Rough figures, taken from calculations and perturbed at random

Sr_Hf–V_O in baddeleyite-type HfO2 was studied in approximate hybrid DFT (HSE06), where its complex binding energy (Sr_Hf^2- + V_O^1+ ⇌ (Sr_Hf-V_O)^1-, energy cost of separating the pair) equals 1.41 eV.